CsRb2Sr4Mg2F15 [Imma] by ML-r2SCAN => hole mass 14.8 m₀
Pd(001)/ThO2(111) (fluorite type) interface by ML-r2SCAN+rVV10 with HSE06 band edges => n-SBH 3.06 eV